Surrogate-model predictions

crystal, theory, remark, work of separation [J/m²]
fcc Au(110) deposited on pyrochlore Bi2Ru2O7(110), ML-predicted r2SCAN+rVV10, -, 1.43
Fm-3m Ir2P(100) on Pnma SrSnO3(010), ML-predicted r2SCAN+rVV10, this method failed a lab check: work of separation, 2.96
orthorhombic PdGe(111) deposited on tetragonal BaAu2O4(110), ML-predicted r2SCAN+rVV10, this method failed a lab check: work of separation, 1.96
tetragonal Hf2Si(001) deposited on hexagonal InGaO3(10-12), ML-predicted r2SCAN+rVV10, this method failed a lab check: work of separation, 4.43